ML-r²SCAN with HSE06's shift gives a-Ta2O5–Bi2O3–Na2O (52 mol% Ta2O5, 37 mol% Bi2O3, 11 mol% Na2O) (remark: a learned potential made the glass; this method failed a lab check) a predicted Tauc optical gap of 4.07 eV. ML-r²SCAN with HSE06's shift gives a-HfO2–SrO (56 mol% HfO2, 44 mol% SrO) (remark: a learned potential made the glass; this method failed a lab check) a predicted Tauc optical gap of 5.38 eV. ML-r²SCAN with HSE06's shift gives a-Al2O3–Bi2O3–Ta2O5 (51 mol% Al2O3, 43 mol% Bi2O3, 6 mol% Ta2O5) (remark: a learned potential made the glass; this method failed a lab check) a predicted Tauc optical gap of 3.77 eV. ML-r²SCAN with HSE06's shift gives amorphous Hf51Mo25Ba24 oxide (remark: a learned potential made the glass; this method failed a lab check) a predicted Tauc optical gap of 4.17 eV. ML-r²SCAN with HSE06's shift predicts that a-Ga39La18Sb5Se38 (at.%) (remark: a learned potential made the glass; this method failed a lab check) has a predicted Tauc optical gap of 1.51 eV. ML-r²SCAN with HSE06's shift predicts that amorphous Al49Mg40Sr11 oxynitride with 6% N (remark: a learned potential made the glass; this method failed a lab check) has a predicted Tauc optical gap of 4.48 eV. ML-r²SCAN with HSE06's shift predicts that amorphous Bi71Nd29 oxide (remark: a learned potential made the glass; this method failed a lab check) has a predicted Tauc optical gap of 3.08 eV. ML-r²SCAN with HSE06's shift gives a-ZrO2–Y2O3–Nb2O5 (87.6 mol% ZrO2, 9 mol% Y2O3, 3.4 mol% Nb2O5) (remark: a learned potential made the glass; this method failed a lab check) a predicted Tauc optical gap of 4.75 eV. ML-r²SCAN with HSE06's shift gives a-La22In17Ge39S22 (at.%) (remark: a learned potential made the glass; this method failed a lab check) a predicted Tauc optical gap of 1.13 eV. ML-r²SCAN with HSE06's shift predicts that a-Ge41Si11Te31Se17 (at.%) (remark: a learned potential made the glass; this method failed a lab check) has a predicted Tauc optical gap of 0.63 eV. ML-r²SCAN with HSE06's shift predicts that a-Li46Si8Se46 (at.%) (remark: a learned potential made the glass; this method failed a lab check) has a predicted Tauc optical gap of 3.00 eV. ML-r²SCAN with HSE06's shift predicts that a-Ga42Ge24Te21Se13 (at.%) (remark: a learned potential made the glass; this method failed a lab check) has a predicted Tauc optical gap of 0.80 eV. ML-r²SCAN with HSE06's shift predicts that a-La48As17Se35 (at.%) (remark: a learned potential made the glass; this method failed a lab check) has a predicted Tauc optical gap of 2.23 eV. ML-r²SCAN with HSE06's shift gives amorphous Sc43P33Mo24 oxide (remark: a learned potential made the glass; this method failed a lab check) a predicted Tauc optical gap of 4.24 eV. ML-r²SCAN with HSE06's shift predicts that amorphous Sb59Ge6Se20Te15 (remark: a learned potential made the glass; this method failed a lab check) has a predicted Tauc optical gap of 0.37 eV. ML-r²SCAN with HSE06's shift gives amorphous Si34Mg23Se23P20 (remark: a learned potential made the glass; this method failed a lab check) a predicted Tauc optical gap of 2.17 eV. ML-r²SCAN with HSE06's shift predicts that a-Si0.51Mg0.49O0.94N0.38 (remark: a learned potential made the glass; this method failed a lab check) has a predicted Tauc optical gap of 5.01 eV. ML-r²SCAN with HSE06's shift gives a-Si0.6Al0.4O1.35N0.3 (remark: a learned potential made the glass; this method failed a lab check) a predicted Tauc optical gap of 5.81 eV. ML-r²SCAN with HSE06's shift predicts that a-W14Ge39Te39Se8 (at.%) (remark: a learned potential made the glass; this method failed a lab check) has a predicted Tauc optical gap of 0.76 eV. ML-r²SCAN with HSE06's shift gives amorphous Al66Y19Si15 oxide (remark: a learned potential made the glass; this method failed a lab check) a predicted Tauc optical gap of 6.04 eV. ML-r²SCAN with HSE06's shift gives a-SiO2–Na2O–GeO2–Al2O3 (72.9 mol% SiO2, 8.3 mol% Na2O, 16.6 mol% GeO2, 2.2 mol% Al2O3) (remark: a learned potential made the glass; this method failed a lab check) a predicted Tauc optical gap of 5.77 eV. ML-r²SCAN with HSE06's shift gives a-In7As44Se49 (at.%) (remark: a learned potential made the glass; this method failed a lab check) a predicted Tauc optical gap of 1.34 eV. ML-r²SCAN with HSE06's shift gives a-Ge34Sb15Te27Se24 (at.%) (remark: a learned potential made the glass; this method failed a lab check) a predicted Tauc optical gap of 0.60 eV. ML-r²SCAN with HSE06's shift predicts that a-Ta2O5–Ga2O3 (83 mol% Ta2O5, 17 mol% Ga2O3) (remark: a learned potential made the glass; this method failed a lab check) has a predicted Tauc optical gap of 4.73 eV.